Predictions of a model fitted to DFT for materials that may not exist (not calculations):

compound & space group & method & remark & r2SCAN E$_{g}$ w/ SOC [eV] \\
\hline
monoclinic strontium gallium phosphide (Sr$_{3}$GaP$_{3}$) & P2$_{1}$/c & ML-r²SCAN + spin-orbit coupling & - & 1.46 \\
Mg6Bi2PN & Fm-3m & ML-r²SCAN + spin-orbit coupling & - & 0.49 \\
trigonal LuAlTeO$_{6}$ & P-31c & ML-r²SCAN + spin-orbit coupling & - & 4.29 \\
triclinic francium yttrium tin bromide (FrYSnBr$_{6}$) & P1 & ML-r²SCAN + spin-orbit coupling & - & 3.44 \\
Be4Ga6O12Se & I-43m & ML-r²SCAN + spin-orbit coupling & - & 3.73 \\
rhombohedral DyGa$_{3}$(BO$_{3}$)$_{4}$ & R32 & ML-r²SCAN + spin-orbit coupling & 4f levels left out & 5.52 \\
monoclinic NaHgPO$_{4}$ & P2$_{1}$/c & ML-r²SCAN + spin-orbit coupling & - & 2.41 \\
orthorhombic rubidium yttrium magnesium telluride (RbYMgTe$_{3}$) & Cmcm & ML-r²SCAN + spin-orbit coupling & - & 1.87 \\
monoclinic cesium lithium zinc iodide (CsLiZnI$_{4}$) & P2$_{1}$/m & ML-r²SCAN + spin-orbit coupling & - & 3.52 \\
monoclinic Sr$_{2}$SiSe$_{4}$ & P2$_{1}$/m & ML-r²SCAN + spin-orbit coupling & - & 2.61 \\
orthorhombic strontium yttrium gallium oxide (SrYGa$_{3}$O$_{7}$) & Cmm2 & ML-r²SCAN + spin-orbit coupling & - & 3.89 \\
tetragonal Y$_{2}$GeCrO$_{8}$ & I-4 & ML-r²SCAN + spin-orbit coupling & - & 1.90 \\
Se15H8Cl2OS & P4mm & ML-r²SCAN + spin-orbit coupling & - & 1.69 \\
trigonal rubidium thallium zirconium fluoride (RbTlZrF$_{6}$) & P-31c & ML-r²SCAN + spin-orbit coupling & - & 5.50 \\
CsK9Rb2Cd6Sn6 & P1 & ML-r²SCAN + spin-orbit coupling & - & 0.53 \\
rhombohedral Na$_{2}$PaSbO$_{6}$ & R3m & ML-r²SCAN + spin-orbit coupling & - & 3.13 \\